This document contains no calculations or measurements, only machine-learned estimates of what each named method would give. Some random noise has been added.

Our ML-predicted HSE06 estimate of the neutral binding energy (referenced to the two isolated neutral defects, positive if pairing is favoured) for the 1NN complex of a single Na interstitial with Pd on the Zr sublattice in HfZrO4 (Pc) is 5.8 eV.
Based on ML-predicted HSE06, the association energy (energy released on pairing, with all species neutral) for one S atom in place of a host O atom and interstitial Pt side by side in Cu2O (Pn-3m) is estimated at 0.53 eV.
The predicted defect-pair binding energy for an interstitial Au atom and Cr at an interstitial site in adjacent positions in the rutile SnO2 lattice (remark: all defects neutral), using ML-predicted HSE06, is 1.4 eV.
If you need the pair binding energy (energy of the isolated neutral defects minus that of the neutral pair) for a complex of one Cr atom in an interstitial position and one As atom in place of a host S atom at nearest-neighbour separation in bulk 2H-MoS2, ML-predicted HSE06 gives 1.5 eV.
Within ML-predicted HSE06, the pair binding strength (energy by which the neutral pair lies below its separate neutral constituents) for a defect pair in SrTiO3 (I4/mcm) with F at an interstitial site next to Pd substituting for Sr comes to about 3.6 eV.
For the pair binding strength (energy by which the neutral pair lies below its separate neutral constituents) of the nearest-neighbour pair of one Y atom in place of a host Ga atom and one Al atom in place of a host Ga atom in zinc-blende GaAs, ML-predicted HSE06 yields 0.33 eV.
The ML-predicted HSE06 number for the complex binding energy (sum of the two neutral formation energies minus that of the neutral pair) of an extra Co atom between lattice sites and substitutional W on the Al site side by side in α-Al2O3 is about 1.9 eV.
Evaluating the binding energy (drop in energy from two distant neutral defects to one neutral pair) for the first-neighbour pair formed by Mn at an interstitial site and the Mo vacancy in bulk 2H-MoS2 with ML-predicted HSE06 gives 4.8 eV.
For ZrO2 (P21/c) with As occupying one Zr site sitting right next to one Ag atom in place of a host Zr atom, we find the ML-predicted HSE06 pair stabilization energy (energy saved by combining two neutral defects into a neutral complex) to be 3.8 eV.
